The following values are all machine-learning estimates of the named functional's results, rather than calculations or measurements. Some random noise has been added.

The ML-predicted HSE06 prediction for the defect-defect binding energy of the 1NN complex of Hf on the Ge sublattice with a substitutional Cu atom in Ge (remark: all defects neutral) is 1.2 eV.
For an extra Ta atom between lattice sites attached to a vacancy whose nearest neighbours include two Al in Ge (Fd-3m) (remark: all defects neutral), ML-predicted HSE06 gives the binding energy of the added interstitial as 2.37 eV.
We consider the 1NN complex of the W-on-Ge substitution with Fe on the Ge sublattice in Ge (remark: all defects neutral), for which the ML-predicted HSE06 pairwise binding energy is 1.79 eV.
Going by ML-predicted HSE06, the neutral-interstitial binding energy for Ti at an interstitial site held at the GaV complex in Ge should be about 2.6 eV.
ML-predicted HSE06 | a vacant site bordered by one P and two Ga in substitutional positions in Ge | total binding energy (fully separated minus clustered, neutral charge states throughout) | 2.8 eV
ML-predicted HSE06 predicts the interstitial detachment energy (cost of moving the added interstitial far from the cluster, all species neutral) for silicon containing the Au interstitial attached to the B2V cluster to be about 5.0 eV.
We report the ML-predicted HSE06 defect binding energy (pair and separate parts all uncharged, positive means bound) for a pair of adjacent defects in SiGe comprising the Al-on-Si substitution and a single Si vacancy as about 0.9 eV.
As for Au at a site normally held by Ge directly beside Ni occupying one Ge site in SiGe, the neutral binding energy (referenced to the two isolated neutral defects, positive if pairing is favoured) with ML-predicted HSE06 comes out at 0.3 eV.
Estimated neutral-state binding energy for the Cd-on-Ge substitution immediately neighbouring Ta on the Ge sublattice in germanium (ML-predicted HSE06): 1.3 eV.
If you need the binding energy (energy released when two neutral defects form a neutral pair) for substitutional Sb on the Ge site adjacent to one Ru atom in place of a host Si atom in SiGe, ordered as zinc blende (the real alloy is random), ML-predicted HSE06 gives 1.21 eV.
The ML-predicted HSE06 neutral complex binding energy for the Na_Ge substitutional defect directly beside substitutional O on the Ge site in germanium is 3.14 eV.
